compound, space group, system, functional, lattice thermal conductivity κ_l in the c direction [W/mK]
Rb2LiScCl6, #166, at 300 K, ML-r²SCAN+rVV10, 0.6
zinc hexafluorostannate, #163, at 300 K, ML-r2SCAN, 4